| crystal | symmetry | system | theory | remark | result |
|---|---|---|---|---|---|
| Pna21 ZnCl2(100) on P42/mnm SnO2(100) | - | - | ML-r2SCAN+rVV10 with HSE06 band edges | - | hole barrier from ZnCl2 into SnO2 0.63 eV |
| AlZnGe2W2 | Pnma, orthorhombic | - | ML-DFT (r2SCAN) | - | intraband plasma frequency 3.08 eV |
| Pd5Zn3 | Cmmm, orthorhombic | - | ML-DFT (r2SCAN) | - | intraband plasma frequency 5.45 eV |
| GaSb/In0.4375Al0.4375Ga0.125As0.3125P0.6875 on InP(001) | - | - | ML-HSE06 + SOC | this method failed a lab check | electron barrier from GaSb into In0.4375Al0.4375Ga0.125As0.3125P0.6875 -0.17 eV |
| Pt (111) on a CaTiO3 (100) (orthorhombic perovskite structure) substrate | - | - | ML-r2SCAN+rVV10 with HSE06 band edges | - | Schottky barrier to the conduction band 0.74 eV |
| crystalline TaWN2–ZrO2 interface | - | - | ML-DFT (r2SCAN) | a learned potential made the glass; this method failed a lab check | effective gate work function φm,eff 4.40 eV |
| film of Ti3O (0001) [P-31c] on ZnS (111)A [F-43m], fit 2 | - | - | ML-r2SCAN+rVV10 with HSE06 band edges | this method failed a lab check | Schottky barrier to the conduction band 0.99 eV |
| SnPdYb | P-62m, hexagonal | - | ML-DFT (r2SCAN) | - | shear elastic modulus 33.6 GPa |
| Li3NbO4 | C2/c | - | ML-DFT (r2SCAN) | - | isotropic average of the lattice thermal conductivity tensor at 300 K without isotopic disorder (phonon Boltzmann equation, r2SCAN meta-GGA) 3.06 W/m·K |
| andalusite (Al2SiO5) | - | hydrogen at an interstitial site (H_i), under the most favorable growth conditions for the defect | ML-r2SCAN with HSE06 band edges | further charges may be stable | formation energy (EF = Eg/2) 1.28 eV |
| Sn2Li4Na3KGe6N8 | Cc, monoclinic | - | ML-r2SCAN+rVV10 | - | E_f -0.38 eV per atom |
| CrRe | Pm-3m | (221) surface | ML-DFT (r2SCAN) | - | vacuum work function 4.43 eV |
| BaWO6Se | P21/c, monoclinic | - | ML-DFT (r2SCAN) | - | high-frequency relative permittivity 3.68 |
| SnGa3Zn2 | Cmcm, orthorhombic | - | ML-DFT (r2SCAN) | - | intraband plasma frequency 7.54 eV |
| HfSiO4 (100) [I41/amd] covered by Ag3PS4 (100) [Pmn21] | - | - | ML-r2SCAN+rVV10 with HSE06 band edges | - | hole barrier from Ag3PS4 into HfSiO4 2.83 eV |
| nickel containing dissolved fluorine at 550 kelvin | - | - | ML-DFT (r2SCAN) | - | Gibbs energy of GB segregation -1.46 eV |